{"compound": "N4SiC3", "space_group": "P63/mmc", "system": "(10-10) surface", "method": "an ML model of the study of adsorption in HSE06 (starting from r²SCAN's structures)", "N adsorption energy (HSE06) [eV]": 2.1}
{"compound": "ScSmSi₂", "space_group": "#63", "system": "(110) face", "method": "ML-RPBE", "RPBE adsorption energy of H [eV]": -0.4}